# Learned estimates of DFT results for possibly hypothetical materials (not first-principles results)

Compound  Symmetry  Case  Method  Result
Al2In2CuPt4  P-3, no. 147  -  ML-r2SCAN  reflectivity (633 nm) 55.6 %
KNa7Co2O6  C2/m, no. 12  at 300 kelvin  ML-r2SCAN+U  90% thermal conductivity accumulation frequency 254 cm-1
Mn9W5S24  Pmm2  -  ML-r2SCAN  DOS at the Fermi level 0.160 per eV per atom
SrMn2AsP  I4mm  at 300 K  ML-r2SCAN  90% thermal conductivity accumulation frequency 156 cm-1
V4SnC2As  P-6m2, no. 187  -  ML-r2SCAN  √⟨v_F²⟩ 3.25 ×10⁵ m/s
K8TeW3O16  Cmce, no. 64  -  ML-r2SCAN  V/N 17.2 Å3/atom
TiCuMnRh  P4mm, no. 99  -  ML-r2SCAN  interband imaginary permittivity ε″ at 1 eV 39.4
Sr4MgGa7Ni6Ir2  P4mm, no. 99  -  ML-r2SCAN  imaginary part of the dielectric constant at a wavelength of 633 nm 14.8